Machine-learned estimates follow: all values approximate what the named method would give, and none is a calculation or measurement. Some random noise has been added.

At the ML-estimated HSE06 level, the neutral complex binding energy for a single Na interstitial adjacent to one Sn atom in place of a host Ge atom in SiGe, ordered as zinc blende (the real alloy is random) is 0.7 eV.
Applied to Ge at a site normally held by Si at the buried interface of Ta3Au-covered Si(110) (remark: an idealized interface), ML-estimated r2SCAN gives the interfacial dopant segregation energy as about 0.1 eV.
Next is the W(110)/Sr-ended cubic perovskite-type SrVO3(001) stack with an amount of O equivalent to 0.83 ML between the layers (remark: this method has passed no lab check, and failed one on pairs that react), where ML-estimated r2SCAN+rVV10 puts the relaxed separation energy per unit area at 1.35 J/m2.
Going by ML-estimated HSE06, the neutral complex binding energy for a single Si vacancy immediately neighbouring Mg occupying one Zr site in ZrSiO4 (I41/amd) should be about 2.9 eV.
Using ML-estimated r2SCAN, we find that the interfacial dopant segregation energy for the VGe2/Si(001) heterointerface hosting the W interstitial (remark: an idealized interface) is -2.35 eV.
